Estimated by a model fitted to DFT

According to ML-predicted r2SCAN+rVV10, I-42d CuGaSe2(101) on P-62m SrAs(10-10) has a separation work of 1.04 J m⁻².

At the ML-predicted r2SCAN+rVV10 level, the hexagonal Tc(0001)/cubic RbGeI3(110) interface (remark: this method failed a lab check: work of separation) shows a separation work of 1.45 J m⁻².

At the ML-predicted r2SCAN+rVV10 level, the cubic CoSi(100)/trigonal HfS2(0001) interface (remark: this method failed a lab check: work of separation) shows a separation work of 0.85 J m⁻².

At the ML-predicted r2SCAN+rVV10 level, the cubic YSb(100)/cubic V3Sn(100) interface shows a separation work of 1.65 J m⁻².

According to ML-predicted r2SCAN+rVV10, the fcc Ag(100)/rhombohedral NaScO2(10-14) interface (remark: this method failed a lab check: work of separation) has a separation work of 0.61 J m⁻².

At the ML-predicted r2SCAN+rVV10 level, the tetragonal Sn(110)/trigonal SiTe2(10-10) interface shows a separation work of 0.64 J m⁻².

According to ML-predicted r2SCAN+rVV10, Pm-3m YPt3(110) on P4/nmm BiOBr(001) (remark: this method failed a lab check: work of separation) has a separation work of 0.86 J m⁻².

According to ML-predicted r2SCAN+rVV10, the hexagonal Ti(10-10)/tetragonal Sn(101) interface has a separation work of 3.23 J m⁻².

At the ML-predicted r2SCAN+rVV10 level, the rock-salt InTe(111)/hexagonal Hf5Ge3(10-11) interface shows a separation work of 2.18 J m⁻².

According to ML-predicted r2SCAN+rVV10, the cubic TaN(100)/monoclinic CuNbO3(110) interface (remark: this method failed a lab check: work of separation) has a separation work of 1.6 J m⁻².

At the ML-predicted r2SCAN+rVV10 level, the orthorhombic Gd3NbO7(010)/tetragonal ZrO2(001) interface shows a separation work of 1.35 J m⁻².

At the ML-predicted r2SCAN+rVV10 level, I4/mcm Cr5B3(112) on P63/mmc La(0001) shows a separation work of 3.43 J m⁻².

At the ML-predicted r2SCAN+rVV10 level, the 1T-PdTe2(0001)/α-Mg3Sb2(0001) interface (remark: this method failed a lab check: work of separation) shows a separation work of 0.69 J m⁻².

At the ML-predicted r2SCAN+rVV10 level, the MAX-phase Zr2InN(0001)/hexagonal Pd2Ge(10-10) interface shows a separation work of 4.22 J m⁻².

At the ML-predicted r2SCAN+rVV10 level, the bcc W(110)/tetragonal KAgO(110) interface (remark: this method failed a lab check: work of separation) shows a separation work of 1.27 J m⁻².

At the ML-predicted r2SCAN+rVV10 level, the hcp Os(0001)/hexagonal CdS(11-20) interface (remark: this method failed a lab check: work of separation) shows a separation work of 1.83 J m⁻².

According to ML-predicted r2SCAN+rVV10, Pnnm Pd2B(101) on Fm-3m Rh(110) has a separation work of 4.12 J m⁻².

At the ML-predicted r2SCAN+rVV10 level, Fm-3m Ni(110) on P4/mbm Mo3B2(201) shows a separation work of 4.79 J m⁻².

According to ML-predicted r2SCAN+rVV10, Cu(001) on top of BaF2(111) (fluorite type) (remark: this method failed a lab check: a work of adhesion's change between two substrates) has an ideal work of separation (W_sep) of 0.52 J m⁻².

According to ML-predicted r2SCAN+rVV10, the tetragonal FePt(101)/tetragonal Mo3B2(100) interface has a separation work of 4.19 J m⁻².

According to ML-predicted r2SCAN+rVV10, Cmcm Pd3Te2(021) on P63/mmc YSF(0001) (remark: this method failed a lab check: work of separation) has a separation work of 0.47 J m⁻².

At the ML-predicted r2SCAN+rVV10 level, Pm-3m CoAl(110) on Pm-3m BaMoO3(100) shows a separation work of 2.53 J m⁻².

At the ML-predicted r2SCAN+rVV10 level, the tetragonal Pt3Ge(101)/fcc Al(100) interface shows a separation work of 3.68 J m⁻².

According to ML-predicted r2SCAN+rVV10, the WC-type MoP(10-11)/hexagonal C(0001) interface has a separation work of 0.54 J m⁻².

According to ML-predicted r2SCAN+rVV10, P63/mmc Ta2AlC(0001) on P-3m1 TiSe2(0001) has a separation work of 2.34 J m⁻².

At the ML-predicted r2SCAN+rVV10 level, the monoclinic Ag2SiS3(001)/monoclinic HgCdO2(100) interface shows a separation work of 0.6 J m⁻².

According to ML-predicted r2SCAN+rVV10, Pnma GeS(001) on Pnnm RuSb2(110) has a separation work of 0.46 J m⁻².

According to ML-predicted r2SCAN+rVV10, the tetragonal CuAu(110)/rhombohedral Ge4As2Te7(0001) interface (remark: this method failed a lab check: work of separation) has a separation work of 1.17 J m⁻².

At the ML-predicted r2SCAN+rVV10 level, the orthorhombic SrGd2O4(001)/trigonal Pr2O2S(0001) interface shows a separation work of 1.07 J m⁻².

At the ML-predicted r2SCAN+rVV10 level, the L12 VRh3(100)/hexagonal ScB2(0001) interface shows a separation work of 6.24 J m⁻².

At the ML-predicted r2SCAN+rVV10 level, P-1 HfZrO4(001) [baddeleyite (001)] on Pnma Cs2S(100) shows a separation work of 0.46 J m⁻².

According to ML-predicted r2SCAN+rVV10, the cubic Ti2C(110)/rhombohedral B6P(10-11) interface (remark: this method failed a lab check: work of separation) has a separation work of 4.34 J m⁻².